Surrogate-model predictions

According to estimated HSE, Pt on C's site next to Zn on C's site in 3C-SiC [F-43m] (remark: shallow levels aren't counted) has a (2+/+) charge transition level above the VBM of 0.92 eV.